Properties predicted by machine learning for real and hypothetical materials:

* NaBiTeS (space group R3m, rhombohedral): ML-r²SCAN+rVV10 estimated band gap 1.55 eV
* RuSb2 (010) on top of InGaZnO4 (11-20): ML-r²SCAN+rVV10 (remark: this method failed a lab check) work of separation 0.80 J/m²
* a-Si0.87Ta0.07Sc0.06O1.719N0.191: ML-r2SCAN (remark: a learned potential made the glass) formation energy -2.72 eV/atom
* NaCuO2 (space group P32, trigonal): ML-r²SCAN+U and PBEsol+U static dielectric constant 8.5
* YScIn2Pt2F2 (space group P4/mmm, tetragonal): ML-r2SCAN bulk modulus 106 GPa
* Cu2Cr3NbS8 (space group R-3m, rhombohedral): ML-r2SCAN (remark: without LO-TO splitting) highest zone-center phonon frequency 392 cm-1
* Y7ScPd4O16 (space group P-4, tetragonal): ML-r2SCAN formation energy -2.89 eV/atom
* PdZn/4H-SiC (000-1): ML-r²SCAN with HSE06 band edges (remark: this method failed a lab check) electron barrier 1.29 eV
* MnN (space group Pnma, orthorhombic): ML-r2SCAN formation energy -0.41 eV/atom
* CaIn2O4 (space group Fd-3m, cubic), Sr_Ca defect: ML-r²SCAN with HSE06 band edges (remark: further charges may be stable) transition level above valence band (+1/0) 0.58 eV
* TiTaCr4 (space group P4/mmm, tetragonal): ML-r2SCAN formation energy 0.09 eV/atom
* (0001) V6O surface (space group P-31m, trigonal): ML-r2SCAN work function 4.57 eV
* ML ZrS2 on a Ni (111) electrode: ML-r²SCAN+rVV10 with HSE06 band edges (remark: this method failed a lab check) electron barrier 0.47 eV
* Sr2MnF6 (space group P42/mnm, tetragonal), for T = 300 K: ML-r²SCAN+U isotopically pure lattice thermal conductivity 2.32 W/(m K)
* DyCl3 (021) on top of Pb (100), lattice match 2: ML-r²SCAN+rVV10 (remark: this method failed a lab check) work of separation 0.24 J/m²
* (010) CuMnSbO4 surface (space group Pnma, orthorhombic): ML-r²SCAN+U+rVV10 ionization energy 5.10 eV